Machine-learning estimates, not calculations

ML-estimated HSE06 predicts that a vacancy of N next to interstitial H in Si2N2O (space group Cmc21) has a binding energy (positive if they attract) (v_N(-1) + H_i(+1) → v_N–H_i(0)) of 3.48 eV.
ML-estimated HSE06 predicts that the (Ta_Zn–Mo_Zn) defect complex in ZnTe has a binding energy (positive if they attract) (Mo_Zn(0) + Ta_Zn(+1) → Mo_Zn–Ta_Zn(+1)) of 0.2 eV.
ML-predicted HSE06 gives the (Mo_Ga–Al_Ga) defect complex in β-Ga2O3 (space group C2/m) a binding energy (positive if they attract) (between neutral defects) of -0.01 eV.
estimated HSE06 gives the (Pt_Si–Fe_Ge) defect complex in zinc-blende SiGe (space group F-43m) (chemically ordered alloy) a binding energy (positive if they attract) (Fe_Ge(0) + Pt_Si(-1) → Fe_Ge–Pt_Si(-1)) of 0.75 eV.
ML-HSE06 gives the (Se_Si–Sc_Si) defect complex in 4H-SiC (space group P6_3mc) a binding energy (positive if they attract) (Sc_Si(-1) + Se_Si(+2) → Sc_Si–Se_Si(+1)) of 1.05 eV.
ML-predicted HSE06 gives a vacancy of Cu next to interstitial Ni in Cu2O (space group Pn-3m) a binding energy (positive if they attract) (v_Cu(0) + Ni_i(+1) → v_Cu–Ni_i(+1)) of 2.17 eV.
surrogate HSE06 predicts that the (Li_i–Ta_In) defect complex in InP has a binding energy (positive if they attract) (Ta_In(0) + Li_i(+1) → Ta_In–Li_i(+1)) of 0.15 eV.
ML-predicted HSE06 gives a vacancy of O next to interstitial Fe in rutile TiO2 (space group P42/mnm) a binding energy (positive if they attract) (v_O(+2) + Fe_i(+3) → v_O–Fe_i(+5)) of 0.07 eV.
estimated HSE06 gives Ga on Sc's site next to N on O's site in cubic Sc2O3 (space group Ia-3) a binding energy (positive if they attract) (Ga_Sc(0) + N_O(0) → Ga_Sc–N_O(0)) of 0.42 eV.
ML-HSE06 predicts that the (Ta_Hf–Ag_Hf) defect complex in zircon-type HfSiO4 has a binding energy (positive if they attract) (Ag_Hf(-2) + Ta_Hf(+1) → Ag_Hf–Ta_Hf(-1)) of 0.77 eV.
ML-predicted HSE06 predicts that Ge on Si's site next to Li on Si's site in α-quartz SiO2 (space group P3221) has a binding energy (positive if they attract) (Ge_Si(0) + Li_Si(0) → Ge_Si–Li_Si(0)) of 0.57 eV.
ML-HSE06 gives the (Te_O–La_Al) defect complex in α-Al2O3 (space group R-3c) a binding energy (positive if they attract) (La_Al(+1) + Te_O(+4) → La_Al–Te_O(+5)) of 1.15 eV.
estimated HSE06 gives Al on Zr's site next to Fe on Zr's site in HfZrO4 (space group Pc) (an ordered alloy) a binding energy (positive if they attract) (between neutral defects) of 0.52 eV.
estimated HSE06 gives the (Be_Ga–Ba_Ga) defect complex in GaN a binding energy (positive if they attract) (Fermi level at the valence band's top) of 1.5 eV.
estimated HSE06 gives Li on Mg's site next to Lu on Mg's site in MgO (space group Fm-3m) a binding energy (positive if they attract) (Li_Mg(-1) + Lu_Mg(+1) → Li_Mg–Lu_Mg(0)) of 0.55 eV.
ML-predicted HSE06 gives the (Si_N–Ba_B) defect complex in c-BN a binding energy (positive if they attract) (Ba_B(0) + Si_N(+1) → Ba_B–Si_N(+1)) of 2.95 eV.
ML-HSE06 predicts that the (S_O–Mg_Sn) defect complex in cassiterite (SnO2) has a binding energy (positive if they attract) (between neutral defects) of 2.91 eV.
ML-HSE06 gives the (Fe_i–V_Si) defect complex in Si a binding energy (positive if they attract) (v_Si(-1) + Fe_i(0) → v_Si–Fe_i(-1)) of 2.02 eV.
ML-estimated HSE06 predicts that the (Mn_Al–Fe_Al) defect complex in AlN has a binding energy (positive if they attract) (Fermi level at the valence band's top) of -0.42 eV.
ML-estimated HSE06 predicts that the (S_As–K_Ga) defect complex in GaAs has a binding energy (positive if they attract) (Fermi level at the conduction band's bottom) of 1.31 eV.
surrogate HSE06 predicts that the (I_O–Cu_Zr) defect complex in monoclinic ZrO2 has a binding energy (positive if they attract) (Cu_Zr(-1) + I_O(+1) → Cu_Zr–I_O(0)) of 2.31 eV.
ML-predicted HSE06 gives the (Cr_i–Si_Ga) defect complex in GaSb a binding energy (positive if they attract) (Si_Ga(+1) + Cr_i(0) → Si_Ga–Cr_i(+1)) of 0.2 eV.
ML-HSE06 gives the (Li_i–C_i) defect complex in bixbyite In2O3 a binding energy (positive if they attract) (Fermi level at the conduction band's bottom) of 0.46 eV.
ML-predicted HSE06 predicts that the (Co_i–Zn_Mo) defect complex in 2H-MoS2 (space group P6_3/mmc) has a binding energy (positive if they attract) (Zn_Mo(-3) + Co_i(+1) → Zn_Mo–Co_i(-2)) of 1.59 eV.
ML-predicted HSE06 gives the (La_Ga–Hf_In) defect complex in monoclinic ZnGaInO4 (space group P2/m) (chemically ordered alloy) a binding energy (positive if they attract) (Hf_In(+1) + La_Ga(0) → Hf_In–La_Ga(+1)) of 0.18 eV.
ML-HSE06 gives the (V_Be–Si_O) defect complex in wurtzite BeO a binding energy (positive if they attract) (Si_O(+1) + v_Be(-2) → Si_O–v_Be(-1)) of 3.71 eV.
surrogate HSE06 gives the (Si_As–Re_B) defect complex in cubic BAs a binding energy (positive if they attract) (between neutral defects) of 1.95 eV.
ML-estimated HSE06 gives the (Li_Hf–Ba_Hf) defect complex in monoclinic HfO2 (space group P2_1/c) a binding energy (positive if they attract) (Ba_Hf(0) + Li_Hf(0) → Ba_Hf–Li_Hf(0)) of 2.28 eV.
estimated HSE06 predicts that the (Cr_i–Ca_La) defect complex in rhombohedral AlLaO3 has a binding energy (positive if they attract) (Ca_La(-1) + Cr_i(+2) → Ca_La–Cr_i(+1)) of 0.77 eV.
estimated HSE06 predicts that the (Si_Sr–Mg_Ti) defect complex in tetragonal TiSrO3 has a binding energy (positive if they attract) (Mg_Ti(0) + Si_Sr(+2) → Mg_Ti–Si_Sr(+2)) of 0.62 eV.
estimated HSE06 predicts that interstitial C next to interstitial Li in diamond-cubic Ge (space group Fd-3m) has a binding energy (positive if they attract) (C_i(0) + Li_i(+1) → C_i–Li_i(+1)) of 0.65 eV.
ML-HSE06 gives the (Li_La–As_O) defect complex in hexagonal La2O3 (space group P-3m1) a binding energy (positive if they attract) (between neutral defects) of 4.08 eV.